Surrogate-model predictions

Fm-3m HfC(100) on R-3m HgIn(11-20) / ML-predicted r2SCAN+rVV10 / work of separation 1.3 J/m²
TmIn$_{3}$(110)/Pt$_{2}$Ge(10-11) interface / ML-predicted r2SCAN+rVV10 / work of separation 3.2 J/m²
I4/mcm Mo2B(001) on I-4 Zr3Te(100) / ML-predicted r2SCAN+rVV10 / work of separation 3.8 J/m²
Hf$_{3}$Si$_{2}$(110)/BaCu$_{2}$O$_{2}$(100) interface / ML-predicted r2SCAN+rVV10 (remark: this method failed a lab check: work of separation) / work of separation 3 J/m²
Cd(0001)/K-ended KMgF$_{3}$(001) (cubic perovskite structure) / ML-predicted r2SCAN+rVV10 (remark: this method failed a lab check: a work of adhesion's change between two substrates) / work of separation 0.3 J/m²
P63/mcm Ti5Si3(10-10) on Fm-3m Rh(100) / ML-predicted r2SCAN+rVV10 / work of separation 5.7 J/m²
perovskite CaSnO$_{3}$(001)/LaRhO$_{3}$(001) interface / ML-predicted r2SCAN+rVV10 / work of separation 3.3 J/m²
Ni$_{3}$S$_{2}$(10-11)/Ta$_{2}$C(0001) interface / ML-predicted r2SCAN+rVV10 / work of separation 3.7 J/m²
Fd-3m MgCu2(111) on P-3m1 Ta2C(0001) / ML-predicted r2SCAN+rVV10 / work of separation 4.2 J/m²
YIr$_{2}$(100)/tetragonal GeO$_{2}$(100) interface / ML-predicted r2SCAN+rVV10 (remark: this method failed a lab check: work of separation) / work of separation 2 J/m²
TiH$_{2}$(101)/NbRh$_{3}$(100) interface / ML-predicted r2SCAN+rVV10 / work of separation 3.9 J/m²
MoP(10-11)/PdSe$_{2}$(001) interface / ML-predicted r2SCAN+rVV10 (remark: this method failed a lab check: work of separation) / work of separation 1.6 J/m²